Estimated by a model fitted to DFT

With ML-HSE, we obtain for the Sr_Ga–Sr_Ga pair in wurtzite GaN (space group #186) a binding energy of the complex (energy cost of separating the pair) for (Sr_Ga–Sr_Ga) (q = -2) formed from Sr_Ga (q = -1) + Sr_Ga (q = -1) of -0.41 eV. Calculations on the Al_Si–Au_Si pair in diamond cubic Si (space group #227) with estimated HSE yield a binding energy of the complex (energy cost of separating the pair) for neutral defects of 1.33 eV. Calculations on the Mo_Be–Li_i pair in wurtzite BeO (space group #186) with ML-predicted HSE yield a binding energy of the complex (energy cost of separating the pair) for (Mo_Be–Li_i) (q = +3) formed from Mo_Be (q = +2) + Li_i (q = +1) of -1.47 eV. With estimated HSE, we obtain for the Be_Ga–W_Ga pair in monoclinic Ga2O3 a binding energy of the complex (energy cost of separating the pair) for Fermi level at the conduction band minimum of 0.08 eV.